# Surrogate-model predictions for known or invented materials

[ML-DFT (r2SCAN)] ZnLaO(BO3) (P4/nbm, no. 125): band strength A of the most intense IR absorption = 2025 km/mol